Machine-learning estimates, not calculations

[estimated r2SCAN+rVV10] β′-TaRu(110) covered by L12 ScRh₃(111): work of interfacial separation = 5.05 J m⁻²
[estimated r2SCAN+rVV10] CuAu(101) on NbO(110) (niobium monoxide structure) (remark: this method has passed no lab check, and failed one on pairs that react): work of separation (WoS) = 2.47 J m⁻²
[estimated r2SCAN+rVV10] tetragonal Mo₂B(211) covered by cubic HfC(100): work of interfacial separation = 3.44 J m⁻²
[estimated r2SCAN+rVV10] cubic SrMnO₃(111) covered by tetragonal CoSn₂(100) (remark: this method failed a lab check: work of separation): work of interfacial separation = 1.48 J m⁻²